Estimates from a network trained on simulations (not simulated directly):

Compound, Space group, Case, Method, Remark, Result
"a-Si–Al–B–Ti–O (22 at.% Si, 6.3 at.% Al, 3.5 at.% B, 3.1 at.% Ti and 65 at.% O)", -, -, ML-r²SCAN, a learned potential made the glass, DC dielectric constant 4.80
"a-Si–Ga–O (30.2 at.% Si, 3.7 at.% Ga and 66 at.% O)", -, -, ML-r²SCAN with HSE06's shift, a learned potential made the glass; this method failed a lab check, predicted E_Tauc 6.21 eV
CoLiSbSc, "P-6, hexagonal", carriers: electrons, "ML-HSE06 without spin-orbit coupling, over all directions", -, average electron effective mass 1.58 m_0
CuNaPt4, "P-6m2, hexagonal", -, ML-r²SCAN, -, predicted energy band gap 0.00 eV
Sc6CP2, C2/m, -, ML-r²SCAN, -, bare plasma frequency ω_pl 2.19 eV
Au, "P6_3/mmc, hexagonal", dilute Ba solute, ML-r²SCAN, -, heat of solution with respect to the pure elemental solute -0.45 eV
GeN2F3, P21/m, "(001) surface, from the bulk band edges", ML-r²SCAN+rVV10, -, ionization potential (IP) 9.01 eV
"a-Ta–Nb–Ti–O (21.9 at.% Ta, 4.9 at.% Nb, 2 at.% Ti and 71.1 at.% O)", -, -, ML-r²SCAN with HSE06's shift, a learned potential made the glass; this method failed a lab check, predicted E_Tauc 4.41 eV
Ca12Cu5O2, C2/m, -, ML-r²SCAN, -, bare plasma frequency ω_pl 2.36 eV
F4NaSb (110), "P2_13, cubic", from the bulk band edges, ML-r²SCAN, -, ionization potential (IP) 7.50 eV
Al2Au2Pd3, "C2/m, monoclinic", -, ML-r²SCAN, -, ΔH_f -0.57 eV atom⁻¹
Ag3Sb on GaN(0001), -, -, ML-r²SCAN, -, interface energy 1.39 J/m²
Al4Ge3, "I-4m2, tetragonal", "Al and Ge on each other's sites, charge: 0", ML-r²SCAN, -, total energy change on exchanging the positions of two nearby atoms 1.21 eV
junction between GaSb and In0.125Al0.875P0.75Sb0.25 (substrate: InP(001)), -, -, ML-HSE06 + spin-orbit coupling, this method failed a lab check, ΔE_c (In0.125Al0.875P0.75Sb0.25 relative to GaSb) -0.40 eV
AlIn2La9, "P4/mmm, tetragonal", -, ML-r²SCAN, -, G 21.5 GPa
amorphous SiO2/HfO2 with an oxide layer of 75% Al and 25% Lu, -, -, ML-r²SCAN, a learned potential made the glass; this method failed a lab check; the HfO2 is largely crystalline, V_th shift 0.025 V